Surrogate-model predictions

formula, symmetry, case, functional, remark, result
CdTe, -, "Be on the Cd site paired with a Cd vacancy with charge -2, zinc-blende", ML-estimated r2SCAN, -, migration barrier 1.59 eV
zinc-blende ZnTe, -, N on Te's site next to Sb on Zn's site, surrogate HSE06, shallow levels aren't counted, transition level above valence band (-1/-2) 1.75 eV
rutile SnO2, -, Mn atom occupying a Sn site beside Ca in place of one Sn atom, estimated HSE06, -, pair binding energy (Ca_Sn(-1) + Mn_Sn(+1) → Ca_Sn–Mn_Sn(0)) 1.51 eV
β-Si3N4, P63/m, As on N's site next to Mn on Si's site, ML-estimated HSE06, -, binding energy of the -1 complex 0.86 eV